All results below come from a machine-learned surrogate that estimates what the named method would give; none is a calculation or measurement. Some random noise has been added.

Density functional theory with ML-estimated HSE06 puts the binding energy (positive if they attract) (between neutral defects) for the Sc-Se pair (Sc_Ti–Se_O) in rutile titanium dioxide at 0.68 eV.
Within the ML-estimated r2SCAN approximation, the segregation energy (dopant energy at the best interface site minus that inside the semiconductor) for gallium occupying one Ge site at the interface between HfSi and Ge(110) (remark: an idealized interface) takes the value about -0.9 eV.
Our ML-estimated HSE06 estimate of the pairing energy (isolated defects minus complex) for neutral pair from neutral constituents for interstitial Mo next to interstitial Zr in diamond-cubic Ge (Fd-3m) is 1.46 eV.
The predicted pairing energy (neutral pair from neutral constituents, positive = bound) for Cu_{i}-Br_{O} in alpha-aluminum(III) oxide (R-3c, No. 167), using ML-estimated HSE06, is about -0.3 eV.
The ML-estimated r2SCAN result for the interfacial dopant segregation energy of nickel at an interstitial site at the buried interface of ZrPt$_{3}$-covered Ge(110) (remark: an idealized interface) is -1.2 eV.
